Machine-learning estimates, not calculations

[ML-predicted HSE06] diamond cubic Si (space group Fd-3m), Te on the Si sublattice immediately neighbouring the Sr-on-Si substitution: neutral binding energy = 2.35 eV
[ML-predicted HSE06] Al2O3, interstitial Cd atom in charge state 0, θ-phase: migration enthalpy = 0.6 eV
[ML-hybrid DFT (HSE06)] 4H-SiC, vanadium atom occupying a silicon lattice site complexed with the chlorine interstitial: binding energy (positive if they attract) (between neutral defects) = 2.78 eV
[ML-predicted HSE06] HfZrO4 (space group Pc), nearest-neighbor pair of yttrium on the zirconium site and silver on the zirconium site, an ordered alloy (remark: shallow levels aren't counted): transition level above valence band (-2/-3) = 1.83 eV